Surrogate-model predictions

With estimated r²SCAN+rVV10, we obtain for NbRh3(111) [Pm-3m] with a TaMoN(001) [P4/nmm] overlayer a W_sep of 2.7 J m⁻².

Calculations on W(110) [Im-3m] with a Hf5Al3N(10-10) [P63/mcm] overlayer with estimated r²SCAN+rVV10 yield a W_sep of 5.01 J m⁻².